formula  space group  functional  universal anisotropy factor A_U
Sr₃Ti₂Cu₃Sn₁₂  R3̄m, No. 166  ML-r2SCAN meta-GGA  0.228
Ba₆IrGa  I4mm, No. 107  ML-r2SCAN meta-GGA  0.58
Al7Mo  R-3m  ML-r2SCAN meta-GGA  0.50
Mn₂Zn₃Ga₂Co₁₂Rh₁₅  I4mm, No. 107  ML-r2SCAN meta-GGA  0.74
Na₃CoZn  P1̄, No. 2  ML-r2SCAN meta-GGA  2.27
Ta₄N  I4, No. 79  ML-r2SCAN meta-GGA  0.33
Sb4ON3  Cmmm  ML-r2SCAN meta-GGA  3.5
Th₈AsP₄S₃  R3̄m, No. 166  ML-r2SCAN meta-GGA  1.63
NbMo2Si6  I4/mmm  ML-r2SCAN meta-GGA  0.158
Y3Pt2FeAg3  P-62m  ML-r2SCAN meta-GGA  0.249
GaNi₃B₂As₆  I4mm, No. 107  ML-r2SCAN meta-GGA  0.268
MgPd₅Al₂  I4/mmm, No. 139  ML-r2SCAN meta-GGA  1.17